Regarding Br₄Hf, its ML-estimated Poisson ratio is 0.28.

Thanks — so O₉SiSr₄W has an ML-estimated Poisson's ratio σ of 0.37, right?

OP₂Si₂ has an ML-estimated Poisson's ratio σ of 0.23.